Values estimated by a neural network for possibly hypothetical materials:

Ba3IrF10 (Cmcm), F vacancy (V_F) | ML-r²SCAN with HSE06 band edges (remark: further charges may be stable) | (1+/0) CTL above the VBM 1.6 eV
CeSi4Bi3Pb2S16 (P-1) | ML-HSE06 | predicted band gap 2.5 eV
In0.0625Al0.75Ga0.1875Sb/AlP on InP(001) | ML-HSE06 with spin–orbit coupling (remark: this method failed a lab check) | valence-band edge of In0.0625Al0.75Ga0.1875Sb above that of AlP 1.2 eV
Y4Ni2InSi4 (C2/m) | ML-r2SCAN | predicted band gap 0.0 eV
bilayer NaTi2O4(OH) | ML-r²SCAN+rVV10 (remark: this method failed a lab check) | W_sep 0.50 J m⁻²
Mg3Ni20Si6 (Fm-3m) | ML-PBEsol | E_form -0.5 eV atom⁻¹
AgSnSb5Se8S (P-4) | ML-r²SCAN+rVV10 | effective mass of electrons 0.5 m_0
RaYAgTe3 (P21/m), Zr dopant on an Y site (Zr_Y) | ML-r²SCAN+rVV10 with HSE06 band edges (remark: further charges may be stable) | (1+/0) CTL above the VBM 1.0 eV
Sr5Ca5Mn5Se6S9 (P21) | ML-r2SCAN | effective mass of electrons 2.2 m_0
GaN covered by a-Hf0.9Si0.1O1.45N0.36 | ML-r²SCAN with hybrid band edges (remark: a learned potential made the glass; this method failed a lab check) | conduction-band offset ΔEc (Hf0.9Si0.1O1.45N0.36 relative to GaN) 1.5 eV
Cs2Y2UTe6 (C2/m) | ML-r²SCAN+rVV10 | effective mass of electrons 8 m_0
In in Ag at 900 K | ML-r2SCAN | ΔG_seg (bulk → GB) -0.1 eV
NpTa2NbFe2O12 (P212121) | ML-r²SCAN+U | effective mass (holes) 34 m_0
SnS (P63/mmc) | ML-r2SCAN | clamped-ion dielectric permittivity ε(∞) 13
CaO (100) [Fm-3m]/CdSe (100) [F-43m] junction | ML-r²SCAN+rVV10 (remark: this method failed a lab check) | ideal work of separation 0.7 J m⁻²
V2RuBi (Ama2), (013) surface | ML-r2SCAN | surface energy 1.2 J m⁻²